Estimates from a network trained on simulations (not first-principles results).

When Mo(110) on a V-terminated VB<sub>2</sub>(0001) substrate is calculated with ML-r²SCAN+rVV10, the separation between the metal and substrate slabs is 2.24 Å.